Estimates for ideal, clean interfaces

## I4_1/a BaAu2O4(112)/F-43m InSb(110) interface
ML-estimated r2SCAN+rVV10 results
interface separation energy: 2.16 J/m2

## Pm-3m LaPb3(100)/Pbcn Mo2C(111) interface
ML-estimated r2SCAN+rVV10 results
interface separation energy: 2.45 J/m2

## Fm-3m Ni(100) on Pm-3m NdZn(110)
ML-estimated r2SCAN+rVV10 results
interface separation energy: 3.42 J/m2

## Pnma Pt3Ge2(001)/P6/mmm LaCu2(10-10) interface
ML-estimated r2SCAN+rVV10 results
interface separation energy: 2.69 J/m2

## Fm-3m Ag(110)/I4/mmm TiH2(101) interface
ML-estimated r2SCAN+rVV10 results
interface separation energy: 1.59 J/m2

## Pm-3m Pd3Sn(111)/P-62m Pd2Si(0001) interface
ML-estimated r2SCAN+rVV10 results
interface separation energy: 2.79 J/m2

## Fm-3m Cu(110)/P6_3/mmc PtSn(10-10) interface
ML-estimated r2SCAN+rVV10 results
interface separation energy: 2.22 J/m2

## Pb(111)/Ti-terminated orthorhombic perovskite-type CaTiO3(010) interface
ML-estimated r2SCAN+rVV10 results
remark: this method failed a lab check: a work of adhesion's change between two substrates
work of interfacial separation per unit area: 0.5 J/m2

## Pb(001)/ZrO2(210) (polar orthorhombic hafnia type) interface
ML-estimated r2SCAN+rVV10 results
remark: this method failed a lab check: a work of adhesion's change between two substrates
work of interfacial separation per unit area: 0.54 J/m2

## Fm-3m NdSe(100)/P6_3/mmc Pt2Si3(10-10) interface
ML-estimated r2SCAN+rVV10 results
interface separation energy: 1.72 J/m2

## Pnma NiSi(001)/I4/mmm Ca4Sb2O(001) interface
ML-estimated r2SCAN+rVV10 results
remark: this method failed a lab check: work of separation
interface separation energy: 1.3 J/m2

## I222 Ag2BaSnS4(010)/I4/mcm TlInSe2(100) interface
ML-estimated r2SCAN+rVV10 results
interface separation energy: 0.68 J/m2

## Au(001)/Zr-terminated 211 MAX-type Zr2SnC(0001) interface
ML-estimated r2SCAN+rVV10 results
remark: this method has passed no lab check, and failed one on pairs that react
work of interfacial separation per unit area: 4.18 J/m2

## Cmcm YSi(010)/P-6m2 TaN(10-10) interface
ML-estimated r2SCAN+rVV10 results
interface separation energy: 2.23 J/m2

## Pnma NdRhO3(100)/I-42m Cu2ZnGeS4(001) interface
ML-estimated r2SCAN+rVV10 results
interface separation energy: 1.05 J/m2

## Cmcm NiB(111)/I4/mmm HfH2(112) interface
ML-estimated r2SCAN+rVV10 results
interface separation energy: 2.87 J/m2

## Fm-3m Rh(110)/Pnma Ni2Si(101) interface
ML-estimated r2SCAN+rVV10 results
interface separation energy: 4.57 J/m2

## Fm-3m AgBr(100)/I-42d ZnSnAs2(110) interface
ML-estimated r2SCAN+rVV10 results
interface separation energy: 0.75 J/m2

## P-3m1 PtS2(0001)/I-42d AgAlTe2(101) interface
ML-estimated r2SCAN+rVV10 results
interface separation energy: 0.26 J/m2

## I-4 Ni3P(101)/R-3c Ga2O3(0001) interface
ML-estimated r2SCAN+rVV10 results
remark: this method failed a lab check: work of separation
interface separation energy: 1.37 J/m2

## I4/mmm NbPd3(112)/Cmc2_1 Ca3Ti2O7(110) interface
ML-estimated r2SCAN+rVV10 results
remark: this method failed a lab check: work of separation
interface separation energy: 1.54 J/m2

## Fm-3m TbN(100)/P2_1/m HfS3(001) interface
ML-estimated r2SCAN+rVV10 results
interface separation energy: 0.89 J/m2

## Pnma TiB(001) on Fm-3m Mg2Si(110)
ML-estimated r2SCAN+rVV10 results
remark: this method failed a lab check: work of separation
interface separation energy: 2.57 J/m2

## P63/mmc ScAl3C3(10-10) on Fd-3m Si(111)
ML-estimated r2SCAN+rVV10 results
interface separation energy: 1.5 J/m2

## I4/m Nb5Te4(110) on Fm-3m Co2MnSi(111)
ML-estimated r2SCAN+rVV10 results
interface separation energy: 2.31 J/m2

## Cmcm YSi(001)/Pnma CaTiO3(010) interface
ML-estimated r2SCAN+rVV10 results
remark: this method failed a lab check: work of separation
interface separation energy: 1.85 J/m2

## R-3m Ti5Al2C3(0001)/I4/mmm Pt2Si(100) interface
ML-estimated r2SCAN+rVV10 results
interface separation energy: 4.59 J/m2

## P6_3/mmc Pt2Si3(0001)/R-3m Bi(0001) interface
ML-estimated r2SCAN+rVV10 results
interface separation energy: 0.94 J/m2

## Fd-3m SrPd2(100)/Fm-3m Au(111) interface
ML-estimated r2SCAN+rVV10 results
interface separation energy: 2.29 J/m2

## Pnma ThSe2(001) on I4/mmm Cs2HgO2(101)
ML-estimated r2SCAN+rVV10 results
interface separation energy: 1.34 J/m2

## P6/mmm CoSn(20-21)/P6_3/mmc Lu(0001) interface
ML-estimated r2SCAN+rVV10 results
interface separation energy: 3.2 J/m2

## Pm-3m PbTiO3(110)/R-3m Bi2GeTe4(0001) interface
ML-estimated r2SCAN+rVV10 results
interface separation energy: 0.2 J/m2